Machine-learning estimates for possibly hypothetical materials:

tetragonal V$_{2}$MnB$_{2}$ (space group P4/mbm) | ML-DFT-PBEsol | phonon-limited resistivity at 300 K: 23.0 μΩ cm
GaAs$_{0.9375}$P$_{0.0625}$/CdS$_{0.875}$Te$_{0.125}$ heterostructure on InP$_{0.9375}$Sb$_{0.0625}$(110) | ML-HSE06 + SOC (remark: this method failed a lab check) | electron barrier from the first layer into the second: 0.08 eV